These calculated values have been blurred a little, so none is exact.

When PbGeO3/LaAl0.75Lu0.25O3 on PbGeO3(001) is treated with approximate dielectric-dependent hybrid + spin-orbit coupling, the valence band offset ΔEv (positive if lower in LaAl0.75Lu0.25O3) is about 0.52 eV.
For the O impurity in HCP Co at T = 450 K, the segregation energy at the most favourable site expected from approximate r2SCAN is about -0.66 eV.
The pairing energy for neutral defects (isolated defects minus complex) that approximate HSE06 assigns to Be on Ga's site next to In on Ga's site in beta-Ga2O3 (C2/m) is -0.53 eV.
In the case of alumina with a crystalline zirconium metal gate (remark: a learned potential made the glass), the unrelaxed Wad from approximate r2SCAN is 3.81 J/m2.
We consider the Ca-Mg pair (CaAl–MgAl) in corundum (aluminium oxide) (remark: the host may rearrange around Ca_Al–Mg_Al(+1)), for which the approximate r2SCAN (0/+1) level relative to the valence band maximum is about -0.29 eV.
If approximate HSE06 is used for substitutional Bi on Ge or Si sites at the Si0.5Ge0.5/Si(111) interface (1.95 x 10^14 cm^-2) (remark: the alloy is an ordered stand-in), the resulting transfer energy from bulk Si to bulk Si0.5Ge0.5 is about 0.05 eV.
Here the migration energy in the (0 0 1) plane for diffusion of interstitial W in wurtzite aluminium nitride (P6_3mc, No. 186, charge state +2, unpaired electrons: 2) is given by approximate HSE06 as about 2.19 eV.
Q: What is the approximate r2SCAN lowest energy found relative to the nearest-neighbour configuration for defects 4.54 Å apart in charge state +2 for Cd on Ga's site next to a vacancy of N in wurtzite GaN (P63mc)? A: about 1.21 eV.
Within approximate r2SCAN with HSE06 band edges, the Ec − EF at the interface for the O-terminated diamond(110)/VNi2 interface (remark: this method failed its lab check) comes to 3.0 eV.
In the approximate r2SCAN description of silicon occupying the germanium site at the interface of GaAs grown on (001)-oriented germanium (0.78 x 10^14 cm^-2), the change in the band discontinuities (GaAs minus germanium) is 0.0 eV.
For a system consisting of sulfur incorporated in the film on the silicon site surrounded by 5 titanium and 2 silicon atoms (site 3) in sample 3 of silicon contacted with amorphous Ti0.50Si0.50, the approximate r2SCAN (VASP, relaxed) segregation energy with respect to a bulk site is -3.1 eV.
